Properties predicted by machine learning for materials that may not exist (not calculations)

amorphous In2O3-Ta2O5 (molar ratio 90:10); ML-r2SCAN+rVV10 (remark: a learned potential made the glass); Young's modulus 107 GPa
GaN with a Ga0.8Y0.2O1.29N0.14 overlayer; ML-r2SCAN with hybrid band edges (remark: a learned potential made the glass; this method failed a lab check); electron tunneling barrier 0.56 eV
amorphous Ba0.57Al0.38Hf0.05O1.24; ML-r2SCAN with HSE06's shift (remark: a learned potential made the glass; this method failed a lab check); predicted Tauc-plot optical bandgap 4.72 eV
SnTi15S32 in R3m, (110) surface; ML-DFT-r2SCAN; γ_surf 0.39 J/m2
InAs with a Si0.7Y0.3O1.59N0.18 overlayer; ML-r2SCAN with hybrid band edges (remark: a learned potential made the glass; this method failed a lab check); electron tunneling barrier 4.23 eV
WV15P64 in #5; ML-DFT-HSE06; clamped-ion dielectric permittivity ε(∞) 14.2
NiCo2MnTiGeO8 in #91; ML-r2SCAN+U; incompressibility 182 GPa
Al(111) on NbN(001) (rock salt structure); ML-r2SCAN+rVV10 (remark: this method failed a lab check); work of separation 1.67 J/m2
Bi4GeTe7 in P-3m1; ML-HSE06 with spin-orbit coupling where it matters, averaged at 300 K; direction-averaged hole mass from HSE06 0.224 m₀
AgAc6Sb3As6 in #99; ML-r2SCAN+rVV10; rigidity modulus 34.0 GPa
SrGeB2S6 in P1; ML-DFT-HSE06; clamped-ion dielectric permittivity ε(∞) 5.48
Mo2C on diamond(110); ML-r2SCAN with HSE06 band edges (remark: this method failed a lab check); Schottky barrier to the conduction band 4.24 eV
junction between InAs and MgSe0.8125Te0.1875, pseudomorphic on InAs(001); ML-HSE06+SOC (remark: this method failed a lab check); barrier height for holes going from InAs to MgSe0.8125Te0.1875 1.24 eV
Ga5Dy3O12 in #230; ML-r2SCAN+U; E_f -2.90 eV/atom
RuScNa2O5 in #62; ML-DFT-r2SCAN; E_f -2.15 eV/atom
largely disordered MoTl/ZrO2; ML-DFT-r2SCAN (remark: a learned potential made the glass); unrelaxed W_sep 0.95 J/m2
Fm-3m ThN(100) deposited on P6_3/mmc NiSb(0001); ML-r2SCAN+rVV10 (remark: this method failed a lab check); work of separation 2.94 J/m2
SnPb3Ge4Te8 in #8; ML-r2SCAN+rVV10 (remark: without LO-TO splitting); highest optical phonon frequency at Γ 148 1/cm
PbPd2Er3Y6 in #111; ML-DFT-r2SCAN; incompressibility 55 GPa
BiInGeO5 in C2/c; ML-DFT-HSE06; clamped-ion dielectric permittivity ε(∞) 4.34
junction between AlAs0.9375Sb0.0625 and In0.0625Ga0.9375As0.4375P0.5625, pseudomorphic on GaAs(001); ML-HSE06+SOC (remark: this method failed a lab check); barrier height for electrons going from AlAs0.9375Sb0.0625 to In0.0625Ga0.9375As0.4375P0.5625 0.16 eV
Hg2Zn3MgSr6O12 in #2; ML-DFT-r2SCAN; predicted bandgap 2.16 eV
junction between Al0.125Ga0.875As0.375Sb0.625 and GaAs, pseudomorphic on GaAs(110); ML-HSE06+SOC (remark: this method failed a lab check); barrier height for holes going from Al0.125Ga0.875As0.375Sb0.625 to GaAs 0.79 eV
amorphous Pa0.17Sb0.29Te0.23Se0.31; ML-r2SCAN+D3 (remark: a learned potential made the glass); energy of formation (E_form) -0.45 eV/atom